Machine-learning estimates, not calculations

{"formula": "sinoite (Si2N2O)", "case": "S occupying one O site in the first coordination shell of Al occupying one Si site", "xc": "estimated HSE06", "remark": "shallow levels aren't counted", "position of the +3/+1 level above the VBM [eV]": 0.58}
{"formula": "bixbyite In2O3", "case": "Cu on In's site next to Mg on In's site", "xc": "ML-HSE06", "equilibrium binding energy at the conduction band's bottom [eV]": -0.74}
{"formula": "zinc-blende BAs", "case": "1NN complex of Na at a site normally held by B with P on the As sublattice", "xc": "ML-estimated HSE06", "reaction energy gain for Na_B(-2) + P_As(0) → Na_B–P_As(-2) [eV]": 0.54}
{"formula": "4H-SiC", "case": "Al occupying one C site immediately neighbouring Hf occupying one Si site", "xc": "ML-predicted HSE06", "binding energy (attraction positive) for Al_C(0) + Hf_Si(0) → Al_C–Hf_Si(0) [eV]": 0.25}
{"formula": "monoclinic ZrO2", "sg": "P21/c", "case": "nearest-neighbour pair of one Co atom in an interstitial position and a single K interstitial", "xc": "estimated HSE06", "remark": "shallow levels aren't counted", "transition level below conduction band (+1/0) [eV]": 0.66}
{"formula": "beta-Ga2O3", "sg": "C2/m", "case": "Nb on Ga's site next to Zn on Ga's site", "xc": "surrogate HSE06", "remark": "shallow levels aren't counted", "transition level above valence band (+1/0) [eV]": 3.27}
{"formula": "rock-salt MgO", "case": "one P atom in place of a host Mg atom paired with the Be-on-Mg substitution at nearest-neighbour distance", "xc": "ML-HSE06", "complex binding energy, Be_Mg(0) + P_Mg(-1) → Be_Mg–P_Mg(-1) [eV]": 1.23}
{"formula": "monoclinic hafnium oxide", "case": "defect pair of an interstitial vanadium atom and a Sc-on-Hf substitution", "xc": "ML-predicted hybrid DFT (HSE06)", "remark": "shallow levels aren't counted", "(+/2+) defect level above the top of the valence band [eV]": 2.74}
{"formula": "rutile GeO2", "sg": "P42/mnm", "case": "complex of a manganese atom occupying a germanium site and a nickel atom at an interstitial site", "xc": "ML-estimated HSE06", "equilibrium binding energy at mid-gap [eV]": 0.89}
{"formula": "Si-I", "case": "Co_i-Cu_i complex", "xc": "estimated HSE06", "remark": "shallow levels aren't counted", "+1/0 level below the conduction band minimum [eV]": 0.4}
{"formula": "wurtzite GaN", "sg": "P63mc", "case": "Se substituting for N immediately neighbouring the Sc-on-Ga substitution", "xc": "estimated HSE06", "energy gain upon Sc_Ga(0) + Se_N(+1) → Sc_Ga–Se_N(+1) [eV]": -0.03}
{"formula": "wurtzite AlN", "case": "Zn on the Al sublattice with Ba on the Al sublattice as its nearest neighbour", "xc": "estimated HSE06", "binding energy of the complex formed via Ba_Al(+2) + Zn_Al(0) → Ba_Al–Zn_Al(+2) [eV]": 0.53}
{"formula": "zircon, ZrSiO4", "case": "Al occupying one Si site adjacent to Cu substituting for Zr", "xc": "estimated HSE06", "binding energy (positive if they attract) (Al_Si(-1) + Cu_Zr(-2) → Al_Si–Cu_Zr(-3)) [eV]": -0.3}
{"formula": "Y2O3", "case": "vacancy-assisted P on O sites (with V_O) in charge state -1, bixbyite", "xc": "ML-predicted HSE06", "hopping barrier for long-range diffusion [eV]": 3.05}
{"formula": "Si3N4", "sg": "P63/m", "case": "C on interstitial sites with charge -2, β-phase", "xc": "ML-r2SCAN", "hopping barrier for long-range diffusion [eV]": 0.97}
{"formula": "fluorite CeO2", "case": "P atom occupying a Ce site next to a V_O vacancy", "xc": "ML-estimated HSE06", "pair binding energy at total charge +1 [eV]": 0.86}
{"formula": "bulk 2H-WSe2", "case": "mobile interstitial S [0]", "xc": "ML-estimated r2SCAN", "migration barrier [eV]": 1.04}
{"formula": "zinc-blende InP", "case": "Ga on the P sublattice with the C-on-P substitution as its nearest neighbour", "xc": "estimated HSE06", "complex binding energy with E_F at the conduction band's bottom [eV]": -0.3}
{"formula": "wurtzite ZnO", "sg": "P63mc", "case": "strontium on the zinc site paired with a nickel atom at an interstitial site", "xc": "ML-estimated HSE06", "pair binding energy at total charge +1 [eV]": 0.07}
{"formula": "diamond-cubic Ge", "sg": "Fd-3m", "case": "interstitial F next to interstitial vanadium (V, which isn't a vacancy)", "xc": "estimated HSE06 hybrid DFT", "pairing energy for F_i^{-} + vanadium_i^{+} ⇌ (F_i-vanadium_i)^{0} (> 0 is attractive) [eV]": 0.77}
{"formula": "anatase TiO2", "sg": "I41/amd", "case": "substitutional Zr on the Ti sublattice beside a Re_Ti substitution", "xc": "ML-HSE06", "neutral binding energy [eV]": 0.01}
{"formula": "α-quartz SiO2", "case": "interstitial Cu next to interstitial Li", "xc": "ML-predicted HSE06", "Fermi-level-dependent binding energy at the conduction band's bottom [eV]": -0.05}
{"formula": "CuAu-I ordered InGaAs2", "sg": "P-4m2", "case": "Hf atom occupying a Ga site paired with Sr on the Ga site, an ordered alloy", "xc": "surrogate HSE06", "E_B (neutral) [eV]": 0.89}
{"formula": "α-Al2O3", "sg": "R-3c", "case": "Ca on Al's site next to interstitial Li", "xc": "ML-HSE06", "pair binding energy at total charge 0 [eV]": 0.6}
{"formula": "ZnSe", "sg": "F-43m", "case": "vacancy-mediated F_Se (V_Se partner), q = +3, zinc-blende", "xc": "estimated r2SCAN", "migration enthalpy [eV]": 1.51}
{"formula": "A-type La2O3", "case": "Sc atom occupying a La site beside Be replacing a La atom", "xc": "surrogate HSE06", "remark": "shallow levels aren't counted", "ε(+2/+1) above the valence band maximum [eV]": 0.65}
{"formula": "Cu2O", "sg": "Pn-3m", "case": "Ca_i(+2), cuprite", "xc": "surrogate HSE06", "migration energy [eV]": 0.34}
{"formula": "zinc-blende GaAs", "case": "complex of an extra, interstitial Cl atom and a Na atom at an interstitial site", "xc": "ML-estimated HSE06", "binding energy of the neutral pair [eV]": 1.22}
{"formula": "antiferrodistortive SrTiO3", "case": "complex of substitutional S on the O sublattice and a Sc_Ti substitution", "xc": "estimated HSE06", "neutral binding energy [eV]": 0.45}
{"formula": "cubic Sc2O3", "sg": "Ia-3", "case": "Cu_Sc-Y_Sc complex", "xc": "ML-predicted HSE06", "binding energy (attraction positive) for Cu_Sc(-2) + Y_Sc(0) → Cu_Sc–Y_Sc(-2) [eV]": 0.27}
{"formula": "zinc-blende GaSb", "case": "single La atom replacing Ga and a single Te atom replacing Sb side by side", "xc": "ML-predicted HSE06", "binding energy (positive if they attract) (La_Ga(0) + Te_Sb(+1) → La_Ga–Te_Sb(+1)) [eV]": 0.22}
{"formula": "BN", "sg": "F-43m", "case": "substitutional P on the N sublattice next to Sn on the B site", "xc": "ML-predicted HSE06", "pair binding energy for a Fermi level at the valence band's top [eV]": -0.37}